Crystal  Space group  Theory  Relative change in magnetic moment per unit volumetric strain, (dM/M)/(dV/V)
Sr2La4Sc9Mn3Al12  Cmmm  ML-r²SCAN  0.61
MnRh₂AsN  P4/mmm  ML-r²SCAN  0.84
OsSiO₃  Pm  ML-r²SCAN+U  1.06
vanadium silicide (V₅Si)  C2/m  ML-r²SCAN  10.08
Ti-Fe-W-Cr compound TiFeWCr  F4̄3m  ML-r²SCAN  7.73
Ti-Mn compound Ti₅Mn₄  I4/mmm  ML-r²SCAN  3.90
Ca₆VCo₄SnO₁₆  Fm3̄m  ML-r²SCAN+U  0.28
Co-Pt-In compound CoPt₆In  P4/mmm  ML-r²SCAN  0.47
Sc3Co4Ag  R-3m  ML-r²SCAN  1.44
Mn₂TiO₄ (manganese orthotitanate)  Imma  ML-r²SCAN+U  0.11
FrMnHP₃O₁₀  P3̄1m  ML-r²SCAN+U  0.08
LaCoCuGa5  Imm2  ML-r²SCAN  5.10